This document contains no calculations or measurements, only machine-learned estimates of what each named method would give. Some random noise has been added.

In ML-r2SCAN, the relaxed work of adhesion associated with the Cd(0001)/B-terminated AlB$_{2}$(0001) interface after the addition of 3.7 atoms of O per square nanometre (remark: not checked against measurements) is 0.6 J/m².
In ML-r2SCAN, the energy of segregation (dopant at the optimal interface site minus dopant in the semiconductor) associated with an extra Al atom between lattice sites sitting between the Al film and the Si(111) surface (remark: an idealized interface) is about -2.8 eV.
Within the ML-r2SCAN+rVV10 approximation, the impurity-modified work of separation for the Cd(0001)-on-LiTaO$_{3}$(11$\bar{2}$0) interface carrying Mn impurities at 1.4e15 cm⁻² (remark: this method failed a lab check: a work of adhesion's change between two substrates) takes the value about 1.4 J/m².
ML-r2SCAN predicts the solute segregation energy (energy with the dopant at its preferred interface site less that with it in the semiconductor) for an interstitial Cl atom placed at the Y$_{2}$Au-on-SiGe(110) interface (remark: an idealized interface) to be -3.6 eV.
What does ML-HSE06 give for the binding energy for neutral defects (> 0 is attractive) of a Si-on-Al substitution adjacent to the Ag interstitial in wurtzite aluminum nitride (P6₃mc, no. 186)? 0.6 eV.
The ML-HSE06 functional places the binding energy (positive if they attract) (between neutral defects) for O_Ge-Zr_Ge in zinc-blende SiGe (ordered mixed crystal) at 1.76 eV.
In the case of In(101) in contact with tetragonal zirconia-type HfO$_{2}$(001) across an interface containing N at a coverage of 1/4 ML (remark: not checked against measurements), the film-substrate work of separation (including relaxation, with the impurity remaining on the surface where it is more stable) from ML-r2SCAN is about 0.63 J/m².
Going by ML-HSE06, the binding energy E_b for neutral pair from neutral constituents (positive means attraction) for a nearest-neighbor Ag_i–Cu_i pair in zinc-blende ZnSe should be 0.9 eV.
The short answer is that the ML-HSE06 binding energy (positive if they attract) (between neutral defects) for S at the N position next to Sn at the B position in zinc-blende BN is -0.68 eV.
When an overlayer of Cu(001) on WC-terminated W$_{2}$C(110) with N at an areal density of 11.3 nm^-2 at the buried interface (remark: not checked against measurements) is treated with ML-r2SCAN, the work of separation after relaxation is 1.2 J/m².
This section concerns the Zr–Bi complex (Zrᵢ–Bi_B) in cubic AsB, whose association energy (positive if bound) for neutral defects in ML-HSE06 is -0.09 eV.
The table lists the ML-r2SCAN+rVV10 film-substrate work of separation (including relaxation, with the impurity remaining on the surface where it is more stable) for the RuAl(110)/TiC(001) stack with a sheet density of 2.7e14 H atoms per cm² between the layers (remark: this method has passed no lab check, and failed one on pairs that react) as 2.97 J/m².
Estimated work of adhesion (energy per area to part the interface into relaxed surfaces, leaving the impurity where the energy is lower) for an overlayer of Nb(110) on tetragonal zirconia-type HfO$_{2}$(101) with 4.5 Cl atoms per square nanometre at the buried interface (remark: not checked against measurements) (ML-r2SCAN): about 0.4 J/m².
